Surrogate-model predictions

an InP(100) (F-43m)/NiO(100) (Fm-3m) junction was studied in ML-estimated r2SCAN+rVV10, where its work of separation (WoS) equals 1.1 J/m^2.